{"formula": "CuMgAlTe3", "sg": "#20", "case": "temperature: 300", "xc": "ML-r2SCAN+rVV10", "κL (avg., isotopically pure, 300 K, r2SCAN-BTE) [W/m-K]": 7}
{"formula": "Mg9Zn6Cd3Ag4As18", "sg": "#1", "xc": "ML-DFT-r2SCAN", "κL (avg., isotopically pure, 300 K, r2SCAN-BTE) [W/m-K]": 1.1}
{"formula": "FrKRb4As2", "sg": "#225", "case": "temperature: 300", "xc": "ML-r2SCAN+rVV10", "κL (avg., isotopically pure, 300 K, r2SCAN-BTE) [W/m-K]": 0.5}
{"formula": "BiInSe3", "sg": "#11", "xc": "ML-r2SCAN+rVV10", "κL (avg., isotopically pure, 300 K, r2SCAN-BTE) [W/m-K]": 1.1}
{"formula": "BaGa2GeTeS", "sg": "#122", "xc": "ML-r2SCAN+rVV10", "κL (avg., isotopically pure, 300 K, r2SCAN-BTE) [W/m-K]": 2.4}
{"formula": "KRbNaTaO4", "sg": "#57", "xc": "ML-DFT-r2SCAN", "κL (avg., isotopically pure, 300 K, r2SCAN-BTE) [W/m-K]": 0.9}
{"formula": "LaTeF", "sg": "#194", "xc": "ML-DFT-r2SCAN", "κL (avg., isotopically pure, 300 K, r2SCAN-BTE) [W/m-K]": 5}
{"formula": "AlScIn2O6", "sg": "R3", "case": "at 300 K", "xc": "ML-r2SCAN+U", "isotopically pure lattice thermal conductivity [W/m-K]": 11}
{"formula": "Ba3Ge2B6O16", "sg": "#2", "case": "evaluated at temperature T = 300 K", "xc": "ML-DFT-r2SCAN", "isotopically pure lattice thermal conductivity [W/m-K]": 2.4}
{"formula": "ZnSnO3", "sg": "#148", "xc": "ML-DFT-r2SCAN", "κL (avg., isotopically pure, 300 K, r2SCAN-BTE) [W/m-K]": 7}
{"formula": "Li2SiO3", "sg": "#15", "case": "temperature: 300", "xc": "ML-DFT-r2SCAN", "κL (avg., isotopically pure, 300 K, r2SCAN-BTE) [W/m-K]": 9}
{"formula": "Fe3O4Cl", "sg": "C2/c", "case": "at 300 K", "xc": "ML-DFT-r2SCAN", "isotopically pure lattice thermal conductivity [W/m-K]": 6}